Estimates, from a fitted model

# ML-estimated energy gap [eV]; ML-estimated thermal conductivity [W/(m K)]; ML-estimated volume per atom [Å³]; ML-estimated formation enthalpy [eV/atom]; ML-estimated thermal expansion coefficient α [10⁻⁶ K⁻¹]
Bi3Sr3B5O15 | 3.6 1.63 13.11 -2.44 18.6
Nb2Sb2BaO9 | 3.3 1.42 14.27 -2.49 9.1
NaAg2BiS4 (sodium silver bismuth sulfide) | 1.5 0.54 23.3 -0.41 18.0
Cs2Si2Se5 | 2.8 0.74 33.6 -1.04 26.6
Pr3B0.6Ga0.4S3O3 | 2.5 1.65 18.27 -2.83 10.7
In2HgO3.2S0.8 | 2.0 3.14 15.43 -1.38 8.8
Li0.1Zn0.35Ge1.65Ga0.9N3 | 3.1 12.6 12.21 -0.42 4.9
LiSbO2.9S0.1 | 4.1 3.34 11.59 -1.90 15.8
As2PbSe4 | 1.2 0.79 25.5 -0.23 18.1
RbTb2Ag3O5 | 2.9 2.03 17.29 -2.07 8.3
NdLa0.1V0.9O4 (neodymium lanthanum vanadium oxide) | 3.4 4.38 14.36 -3.21 5.2
Gd0.57Sc1.43Se3 | 1.1 1.29 23.8 -1.94 12.5
Cu2Cd0.9Zn0.1GeSe4 | 1.2 2.15 22.9 -0.42 9.0
Rb2Mg3S4 (rubidium magnesium sulfide) | 4.3 1.66 25.4 -1.64 20.3
ScCuP2Se6 | 1.5 3.29 23.6 -0.64 12.8
Dy3InFeSe7 (dysprosium indium iron selenide) | 1.0 0.86 23.9 -1.48 10.8
RbYO2 (rubidium yttrium oxide) | 5.6 4.14 16.95 -3.03 12.9
CsDyZn0.75Cd0.25Se3 | 2.4 0.80 30.0 -1.59 19.8
Li3Al0.95In0.05P2 | 2.6 4.66 16.38 -0.85 15.7
La3BiCuSe7 (lanthanum bismuth copper selenide) | 1.4 0.66 26.1 -1.56 12.4
Ga0.96Hg0.05Sb0.95Te0.04 | 0.64 7.4 28.7 -0.20 6.7
Tl0.81In0.8Sn0.19Se2 (thallium indium tin selenide) | 1.7 0.419 28.7 -0.54 12.6
K3B6Cl0.25Br0.75O10 | 6.6 2.22 13.19 -2.61 20.0
La1.94Nd0.06O3 (lanthanum neodymium oxide) | 5.4 2.61 17.32 -3.74 12.5